Wherever a method is named below, the value is a machine-learned estimate of what it would give, not a calculation or measurement. Some random noise has been added.

Applied to the complex formed by a Si-for-Ga substitution and an Al-for-Ga substitution in gallium phosphide, ML-predicted HSE06 gives the binding energy (positive if they attract) (between neutral defects) as 0.7 eV.
Estimated binding energy (positive if they attract) (between neutral defects) for Mn$_{Si}$–In$_{Ge}$ in zincblende SiGe (an ordered alloy) (ML-predicted HSE06): about 0.3 eV.
Next is the Ni(111)/HfO2(001) (baddeleyite type) interface after the addition of 10.1 atoms/nm² of B (remark: not checked against measurements), where ML-predicted r²SCAN puts the work of separation (relaxed separated slabs minus the joined interface, per unit area, with the impurity on its preferred side) at 1.9 J m⁻².
The ML-predicted HSE06 number for the binding energy (energy cost of separating the pair) for neutral pair from neutral constituents of the W–Cr complex (W_{Sr}–Crᵢ) in antiferrodistortive strontium titanium trioxide is 3.7 eV.
What does ML-predicted HSE06 give for the complex binding energy (> 0 is attractive) for neutral defects of the ruthenium–hafnium complex (Ru$_{Si}$–Hf$_{i}$) in zinc-blende SiGe (an ordered alloy)? 2.1 eV.
Within ML-predicted HSE06, the interstitial trapping energy for diamond cubic Si (Fd-3m) containing the Fe_i defect attached to a dopant-vacancy complex of composition AsV (remark: all defects neutral) comes to 3.9 eV.
